Machine-learning estimates, not calculations

We ran ML-r2SCAN+rVV10 on F-43m AlSb(110) on Pnnm OsAs2(010) and found that its work per unit area to separate the interface into two free surfaces is 1.08 J m⁻².
We ran ML-r2SCAN+rVV10 on PdHg(110) (P4/mmm) on Li₂S(110) (Fm-3m) (remark: this method failed a lab check: work of separation) and found that its work per unit area to separate the interface into two free surfaces is 0.66 J m⁻².
We ran ML-r2SCAN+rVV10 on a film of Tl(0001) on Zr-terminated orthorhombic perovskite-structured CaZrO₃(010) (remark: this method failed a lab check: a work of adhesion's change between two substrates) and found that its reversible work per unit area to separate the interface into two free surfaces is 0.6 J m⁻².
We ran ML-r2SCAN+rVV10 on Y₂BiO₂(101) (I4/mmm) on NbGa₃(112) (I4/mmm) and found that its work per unit area to separate the interface into two free surfaces is 1.31 J m⁻².
We ran ML-r2SCAN+rVV10 on Mo₂GaC(10-12) (P6₃/mmc) on HfS₂(0001) (P-3m1) (remark: this method failed a lab check: work of separation) and found that its work per unit area to separate the interface into two free surfaces is 1.06 J m⁻².
When Nb₅Te₄(110) (I4/m) on BN(100) (F-43m) is calculated with ML-r2SCAN+rVV10 (remark: this method failed a lab check: work of separation), the work per unit area to separate the interface into two free surfaces is 1.25 J m⁻².
We ran ML-r2SCAN+rVV10 on ScTe(10-13) (P6₃/mmc) on FePt(100) (P4/mmm) and found that its work per unit area to separate the interface into two free surfaces is 3.17 J m⁻².
We ran ML-r2SCAN+rVV10 on Au(110) (Fm-3m) on ScGe₂(021) (Cmcm) and found that its work per unit area to separate the interface into two free surfaces is 2.33 J m⁻².
We ran ML-r2SCAN+rVV10 on Hf₃AlN(001) (Cmcm) on HfRu(100) (Pm-3m) and found that its work per unit area to separate the interface into two free surfaces is 4.9 J m⁻².
We ran ML-r2SCAN+rVV10 on SrTl(111) (Pm-3m) on C(111) (Fd-3m) (remark: this method failed a lab check: work of separation) and found that its work per unit area to separate the interface into two free surfaces is 2.36 J m⁻².
We ran ML-r2SCAN+rVV10 on GaSb(110) (F-43m) on SrBi₂O₄(100) (C2/m) and found that its work per unit area to separate the interface into two free surfaces is 0.44 J m⁻².
When ScPt(111) (Pm-3m) on YPt₃(110) (Pm-3m) is calculated with ML-r2SCAN+rVV10, the work per unit area to separate the interface into two free surfaces is 4.6 J m⁻².
We ran ML-r2SCAN+rVV10 on Fe₂B(101) (I4/mcm) on Cu₂HgGeS₄(110) (I-42m) (remark: this method failed a lab check: work of separation) and found that its work per unit area to separate the interface into two free surfaces is 1.7 J m⁻².
We ran ML-r2SCAN+rVV10 on ScSb(100) (Fm-3m) on CsAu(110) (Pm-3m) (remark: this method failed a lab check: work of separation) and found that its work per unit area to separate the interface into two free surfaces is 0.63 J m⁻².
When YCo₅(11-21) (P6/mmm) on MnAl(001) (P4/mmm) is calculated with ML-r2SCAN+rVV10, the work per unit area to separate the interface into two free surfaces is 4.16 J m⁻².
When P-3m1 MgAl2C2(10-11) on Cmc21 Bi2GeO5(110) is calculated with ML-r2SCAN+rVV10, the work per unit area to separate the interface into two free surfaces is 1.48 J m⁻².